Surrogate-model predictions

{"formula": "orthorhombic RuB2(001)/tetragonal Hf3Ge2(100) junction", "xc": "ML-predicted r2SCAN+rVV10", "interface separation energy [J/m²]": 4.1}
{"formula": "hexagonal Hf(0001)/cubic ErAs(100) junction", "xc": "ML-predicted r2SCAN+rVV10", "interface separation energy [J/m²]": 2.4}
{"formula": "monoclinic Ta6S(001)/cubic Co2MnSn(110) junction", "xc": "ML-predicted r2SCAN+rVV10", "interface separation energy [J/m²]": 4.4}
{"formula": "monoclinic NbTe2(20-1)/hexagonal NbB2(0001) junction", "xc": "ML-predicted r2SCAN+rVV10", "interface separation energy [J/m²]": 2.2}
{"formula": "orthorhombic TaB(010)/tetragonal CdSnAs2(101) junction", "xc": "ML-predicted r2SCAN+rVV10", "remark": "this method failed a lab check: work of separation", "interface separation energy [J/m²]": 3}
{"formula": "P63/mmc Ru2B3(10-10) on P63/mmc Ti2GaN(10-10)", "xc": "ML-predicted r2SCAN+rVV10", "interface separation energy [J/m²]": 3}
{"formula": "cubic ZrIr3(100)/cubic GaP(110) junction", "xc": "ML-predicted r2SCAN+rVV10", "remark": "this method failed a lab check: work of separation", "interface separation energy [J/m²]": 4}
{"formula": "rhombohedral PdCoO2(01-12)/rhombohedral CdCl2(0001) junction", "xc": "ML-predicted r2SCAN+rVV10", "remark": "this method failed a lab check: work of separation", "interface separation energy [J/m²]": 0.3}
{"formula": "C2/m Lu2Si2O7(110) on I-42d CuInSe2(101)", "xc": "ML-predicted r2SCAN+rVV10", "interface separation energy [J/m²]": 0.4}
{"formula": "Cu(111)/baddeleyite-type ZrO2(111)", "xc": "ML-predicted r2SCAN+rVV10", "remark": "this method failed a lab check: a work of adhesion's change between two substrates", "work of interfacial separation per unit area [J/m²]": 1}
{"formula": "Pm-3m NbIr3(110) on P63/mmc Ti2AlC(0001)", "xc": "ML-predicted r2SCAN+rVV10", "interface separation energy [J/m²]": 6.2}
{"formula": "Pb(001)/Ga-terminated Ti2GaC(0001)", "xc": "ML-predicted r2SCAN+rVV10", "remark": "this method has passed no lab check, and failed one on pairs that react", "work of interfacial separation per unit area [J/m²]": 1.2}
{"formula": "cubic LaMg(110)/cubic Rb2S(111) junction", "xc": "ML-predicted r2SCAN+rVV10", "remark": "this method failed a lab check: work of separation", "interface separation energy [J/m²]": 0.4}
{"formula": "hexagonal NdGa2(0001)/orthorhombic IrGe(101) junction", "xc": "ML-predicted r2SCAN+rVV10", "interface separation energy [J/m²]": 3.3}
{"formula": "tetragonal InGaP2(100) [zincblende (110)]/orthorhombic CaSnO3(001) junction", "xc": "ML-predicted r2SCAN+rVV10", "interface separation energy [J/m²]": 1.4}
{"formula": "tetragonal Ta2Se(001)/orthorhombic PdP2O6(010) junction", "xc": "ML-predicted r2SCAN+rVV10", "remark": "this method failed a lab check: work of separation", "interface separation energy [J/m²]": 0.5}
{"formula": "cubic Ac(111)/cubic TiRu(110) junction", "xc": "ML-predicted r2SCAN+rVV10", "interface separation energy [J/m²]": 2.9}
{"formula": "tetragonal Ni2B(211)/orthorhombic Co2Si(100) junction", "xc": "ML-predicted r2SCAN+rVV10", "interface separation energy [J/m²]": 5.2}
{"formula": "hexagonal WB2(10-12)/cubic NbO(100) junction", "xc": "ML-predicted r2SCAN+rVV10", "interface separation energy [J/m²]": 4.3}
{"formula": "Pm-3m CsPbCl3(110) on I-42d CuInS2(110)", "xc": "ML-predicted r2SCAN+rVV10", "interface separation energy [J/m²]": 0.4}
{"formula": "cubic TbTe(100)/rhombohedral Ca2AsI(10-14) junction", "xc": "ML-predicted r2SCAN+rVV10", "remark": "this method failed a lab check: work of separation", "interface separation energy [J/m²]": 0.8}
{"formula": "Ia-3 Gd2O3(110) on Pm-3m Sr3BiN(110)", "xc": "ML-predicted r2SCAN+rVV10", "interface separation energy [J/m²]": 1.5}
{"formula": "Im-3m Ta(110) on Pm-3m YbIn(110)", "xc": "ML-predicted r2SCAN+rVV10", "interface separation energy [J/m²]": 2.9}
{"formula": "orthorhombic SrSnO3(001)/orthorhombic BiInO3(100) junction", "xc": "ML-predicted r2SCAN+rVV10", "interface separation energy [J/m²]": 2.6}